Estimated by a model fitted to DFT

1. monoclinic HfO2, As on O's site next to F on O's site: ML-predicted HSE06 (remark: shallow levels aren't counted) ε(+6/+4) above the valence band maximum 1.49 eV
2. 3C-SiC, first-neighbour pair formed by substitutional Sb on the Si site and O at a site normally held by C: estimated HSE06 (remark: shallow levels aren't counted) ε(+2/+1) referenced to the valence band edge 0.73 eV
3. rutile GeO2, extra, interstitial Na atom beside interstitial Cl: ML-HSE06 (remark: shallow levels aren't counted) ε(+2/0) referenced to the valence band edge 2.63 eV
4. wurtzite AlN in P63mc, one Ge atom in place of a host Al atom immediately neighbouring Fe occupying one Al site: surrogate HSE06 (remark: shallow levels aren't counted) 0/-2 ionization level above the VBM 5.11 eV
5. Hf0.5Zr0.5O2 in hafnia's polar orthorhombic form, with Hf and Zr in alternate (001) planes, nearest-neighbor pair of tungsten substituting for zirconium and tellurium replacing an oxygen atom: ML-HSE06 (remark: shallow levels aren't counted) transition level above valence band (+1/0) 3.54 eV